ML estimates for materials that may not exist (not calculations)

[ML-r2SCAN+U] ScV2O6 [P21]: vibrational free energy F_vib at T = 1000 K = -181 meV per atom
[ML-r2SCAN+U] monoclinic Fr₂Co₈Se₇O₂₈F₁₂ [C2/c, no. 15]: vibrational free energy F_vib at T = 1000 K = -236 meV per atom
[ML-DFT (r2SCAN)] monoclinic Ba₂YbTaO₆ [P2₁/c, no. 14]: vibrational free energy F_vib at T = 1000 K = -303 meV per atom
[ML-r2SCAN+rVV10] C15H9F5N2O3 [P-1]: vibrational free energy F_vib at T = 1000 K = 4 meV per atom
[ML-DFT (r2SCAN)] Na5AuO3 [C2/m]: vibrational free energy F_vib at T = 1000 K = -317 meV per atom
[ML-DFT (r2SCAN)] tetragonal UV₄Te₄RhO₁₀ [I4₁md, no. 109]: vibrational free energy F_vib at T = 1000 K = -266 meV per atom
[ML-DFT (r2SCAN)] monoclinic ScBi₅ [P2₁/m, no. 11]: vibrational free energy F_vib at T = 1000 K = -598 meV per atom
[ML-r2SCAN+U] rhombohedral Zn₂FeRuO₆ [R3, no. 146]: vibrational free energy F_vib at T = 1000 K = -220 meV per atom
[ML-DFT (r2SCAN)] MnZn6 [Fm-3m]: vibrational free energy F_vib at T = 1000 K = -433 meV per atom
[ML-DFT (r2SCAN)] tetragonal CaPtBi₃ [I4mm, no. 107]: vibrational free energy F_vib at T = 1000 K = -586 meV per atom
[ML-r2SCAN+rVV10] tetragonal AgMn₂VSe₄ [P4̄2m, no. 111]: vibrational free energy F_vib at T = 1000 K = -445 meV per atom
[ML-DFT (r2SCAN)] cubic Y₃Sb₅O₁₂ [I4̄3m, no. 217]: vibrational free energy F_vib at T = 1000 K = -262 meV per atom
[ML-r2SCAN+U] orthorhombic YAlTiO₅ [Pbam, no. 55]: vibrational free energy F_vib at T = 1000 K = -165 meV per atom
[ML-DFT (r2SCAN)] triclinic Li₄Mo₅O₁₇ [P1̄, no. 2]: vibrational free energy F_vib at T = 1000 K = -201 meV per atom
[ML-DFT (r2SCAN)] rhombohedral PuPtH₆ [R3̄m, no. 166]: vibrational free energy F_vib at T = 1000 K = -52 meV per atom
[ML-DFT (r2SCAN)] GdAlGe2O7 [P3121]: vibrational free energy F_vib at T = 1000 K = -184 meV per atom
[ML-DFT (r2SCAN)] monoclinic Na₄ScSbS₆ [C2, no. 5]: vibrational free energy F_vib at T = 1000 K = -359 meV per atom
[ML-DFT (r2SCAN)] LiLaTiO4 [P4/nmm]: vibrational free energy F_vib at T = 1000 K = -217 meV per atom
[ML-DFT (r2SCAN)] Ba2Mg2O4Se [Pnma]: vibrational free energy F_vib at T = 1000 K = -299 meV per atom
[ML-r2SCAN+rVV10] rhombohedral Sc₃In₃BiSe₈ [R3̄m, no. 166]: vibrational free energy F_vib at T = 1000 K = -481 meV per atom
[ML-DFT (r2SCAN)] cubic Sr₂Zr₆AlO₈F₁₅ [Fm3̄m, no. 225]: vibrational free energy F_vib at T = 1000 K = -228 meV per atom
[ML-DFT (r2SCAN)] monoclinic ZrFe₃Si₂ [C2/m, no. 12]: vibrational free energy F_vib at T = 1000 K = -291 meV per atom
[ML-DFT (r2SCAN)] tetragonal Ba₂ScFeO₅ [I4/mmm, no. 139]: vibrational free energy F_vib at T = 1000 K = -283 meV per atom
[ML-DFT (r2SCAN)] BaZr2O4 [C2/m]: vibrational free energy F_vib at T = 1000 K = -261 meV per atom
[ML-r2SCAN+U+rVV10] hexagonal rubidium magnesium chloride (RbMgCl₃) [P6₃/mmc, no. 194]: vibrational free energy F_vib at T = 1000 K = -440 meV per atom
[ML-DFT (r2SCAN)] tetragonal Pa₃SbN₄ [P4/mmm, no. 123]: vibrational free energy F_vib at T = 1000 K = -307 meV per atom
[ML-DFT (r2SCAN)] orthorhombic GeScKS₄ [Imma, no. 74]: vibrational free energy F_vib at T = 1000 K = -352 meV per atom
[ML-DFT (r2SCAN)] cubic Ta₃Zn₂N [P4₁32, no. 213]: vibrational free energy F_vib at T = 1000 K = -333 meV per atom
[ML-r2SCAN+U] CuP2O4 [Cmc21]: vibrational free energy F_vib at T = 1000 K = -199 meV per atom
[ML-DFT (r2SCAN)] Y2O2(SeO4) [C2/c]: vibrational free energy F_vib at T = 1000 K = -208 meV per atom
[ML-DFT (r2SCAN)] trigonal La₂Y₆HfCu₂Si₃S₁₆ [P3m1, no. 156]: vibrational free energy F_vib at T = 1000 K = -349 meV per atom
[ML-r2SCAN+rVV10] monoclinic Li₃In₆W₂Se₁₃ [C2/c, no. 15]: vibrational free energy F_vib at T = 1000 K = -440 meV per atom